Rough figures, taken from calculations and perturbed at random.

The approximate r²SCAN result for the binding energy of the complex ((Al_Hf-Cu_i)^{3+} from Al_Hf^{0} + Cu_i^{3+}, > 0 is attractive) of substitutional Al on the Hf site adjacent to the Cu interstitial in monoclinic hafnium oxide (P2_1/c) is 1.1 eV.
Approximate HSE06+SOC | the InxAl1−xAs (x = 0.875)/AlAs1−xSbx (x = 0.625) interface, strained to AlAs0.375Sb0.625 (001) | conduction-band offset (AlAs0.375Sb0.625 minus In0.875Al0.125As) | 1.08 eV
Density functional theory with approximate HSE06 puts the binding energy of the complex (Fermi energy at mid-gap, > 0 is attractive) for substitutional C on the As site adjacent to substitutional Si on the Al site in zinc-blende aluminum arsenide (F-43m) at about 0.70 eV.
Note on substitutional Al on the Si site adjacent to a missing Si atom in 4H-silicon carbide (remark: Al_Si–v_Si can rearrange into a lower defect; v_Si can rearrange into a lower defect): binding energy of the complex ((Al_Si-V_Si)^{3-} from Al_Si^{-} + V_Si^{2-}, > 0 is attractive) with approximate r²SCAN is about -0.63 eV.
For the mean segregation energy ΔE_seg per point defect of Mo Σ13(510) GB + S_i (site 1) + O_i (site 2), approximate LDA (VASP, on a learned potential's structure, mesh ang: 32) yields about -2.60 eV.
Question: For strontium sulfide (100) (Fm-3m) on lead sulfide (100) (Fm-3m), what is the valence-band offset (SrS minus PbS) in approximate r2SCAN+rVV10 with HSE06 band edges? Answer: -1.6 eV.
The approximate HSE06 prediction for the binding energy of the complex (neutral pair from neutral constituents, > 0 is attractive) of substitutional N on the Se site adjacent to a missing Se atom in zinc-blende ZnSe (F-43m) is about 1.22 eV.
The table lists the approximate PBE0 binding energy of the complex ((P_Si-P_Si)^{6-} from P_Si^{3-} + P_Si^{3-}, > 0 is attractive) for substitutional P on the Si site adjacent to substitutional P on the Si site in tetragonal hafnium silicate (I4_1/amd) (remark: some electrons of P_Si–P_Si(-6) may be the host's own; P_Si–P_Si(-6) may not be converged; the host may rearrange around P_Si–P_Si(-6); some electrons of P_Si(-3) may be the host's own) as about -0.94 eV.
With exchange and correlation described by approximate r²SCAN, the solute segregation energy ΔE_seg referenced to a bulk-like site in Ge for Si0.5Ge0.5 on Ge(001) with a substitutional Ga impurity (Ge or Si site) at the interface (1.55·10¹⁴ at./cm²) (remark: the alloy is an ordered stand-in) is about 0.00 eV.
The value we adopt for the approximate r2SCAN+rVV10 with HSE06 band edges φ_Bp of lithium sulfide (111) (Fm-3m) contacted by titanium silicon carbide (0001) (P6_3/mmc) (remark: this method failed a lab check: a barrier's change between two metals on one substrate) is about 4.1 eV.
Result for C in place of Ge or Si at the interface of Si0.5Ge0.5 on Si(110) (1.19×10¹⁴ per cm²) (remark: the alloy is an ordered stand-in), approximate r²SCAN level, ΔE for impurity transfer (bulk Si → bulk Si0.5Ge0.5): about 0.12 eV.
The entry for substitutional Mo on the In site adjacent to substitutional N on the O site in c-indium oxide (remark: the host may rearrange around Mo_In–N_O(+4)) records the approximate HSE06 E_c − ε(4+/2+) as about 2.37 eV.
As for Cu as an interstitial at the interface of In0.5Al0.5As on In0.5Ga0.5As(001) (1.44×10¹⁴ per cm²), the bulk-to-interface segregation energy ΔE_seg (In0.5Ga0.5As bulk reference) with approximate r²SCAN comes out at 0.03 eV.
This section concerns substitutional Ga on the Hf site adjacent to a missing O atom in monoclinic HZO (Pc, atomically ordered alloy), whose binding energy of the complex (neutral pair from neutral constituents, > 0 is attractive) in approximate HSE06 is about 3.63 eV.
What does approximate HSE06 (Ansatz, unrelaxed) give for the Φ_Bn shift of P substituting for Si in atomic plane 3 of the interface between amorphous Ti0.33(Si,Ge)0.67 and Si0.5Ge0.5 (site 1, coordinated by 1 Ge and 3 Si, sample 3)? -0.9 eV.
Entry for B on Si's site next to C on N's site in β-Si3N4 (P63/m): approximate r²SCAN minimum energy found with respect to the nearest pair for charge -2 and defect–defect distance 3.38 Å = about -0.2 eV.
Going by approximate r2SCAN+rVV10, the work per unit area to separate the interface into two free surfaces for Pm-3n W(100) on Fm-3m Co(100) should be about 6.05 J/m².
For substitutional Si on the Ga site adjacent to the H interstitial in zinc-blende gallium arsenide (F-43m), approximate HSE06 gives the binding energy of the complex (Fermi energy at the conduction band edge, > 0 is attractive) as about 1.3 eV.
